Machine-learning estimates, not calculations

When the (Ti_Zr–Sn_Zr) defect complex in monoclinic zirconium oxide (space group No. 14) is calculated with estimated hybrid DFT (HSE06) (remark: shallow levels aren't counted), the charge-state transition level (1-/3-) referenced to the VBM is 4.29 eV.
When the (K_i–As_O) defect complex in monoclinic gallia is calculated with ML-predicted hybrid DFT (HSE06), the pairing energy (As_O⁴⁺ + K_i¹⁺ ⇌ (As_O–K_i)⁵⁺, energy cost of separating the pair) is -1.05 eV.
When Al on Hf's site next to interstitial Cu in HfZrO4 (space group Pc) (an ordered alloy) is calculated with estimated hybrid DFT (HSE06) (remark: shallow levels aren't counted), the charge-state transition level (2+/1+) referenced to the VBM is 0.82 eV.
We ran surrogate hybrid DFT (HSE06) on the (S_O–B_Mg) defect complex in rock-salt magnesia (remark: shallow levels aren't counted) and found that its charge-state transition level (1+/0) referenced to the VBM is 5.76 eV.
We ran surrogate hybrid DFT (HSE06) on As on Si's site next to Re on Si's site in 4H-SiC (space group P63mc) (remark: shallow levels aren't counted) and found that its charge-state transition level (3+/2+) under the CBM is 2.77 eV.
When Ge migration by the interstitial mechanism in GaSb (space group F-43m) (zinc-blende, charge +2) is calculated with estimated DFT (r2SCAN), the migration barrier is 1.11 eV.
We ran ML-estimated DFT (r2SCAN) on Cr migration by the interstitial mechanism in GeO2 (space group P3121) (α-quartz, charge +1) and found that its migration barrier is 0.37 eV.
We ran ML-predicted hybrid DFT (HSE06) on the (Si_Se–In_W) defect complex in 2H-tungsten(IV) selenide and found that its pairing energy (In_W¹⁻ + Si_Se¹⁻ ⇌ (In_W–Si_Se)²⁻, energy cost of separating the pair) is 0.06 eV.